ML estimates for known or invented materials (not calculations):

compound	method	remark	elastic modulus (E) [GPa]
glassy Zr0.46Ni0.14C0.21H0.19 (density 2.580 g/cm³)	ML-r2SCAN+rVV10	a learned potential made the glass	156
glassy Al0.25In0.04Se0.26S0.45	ML-r2SCAN+rVV10	a learned potential made the glass	29.0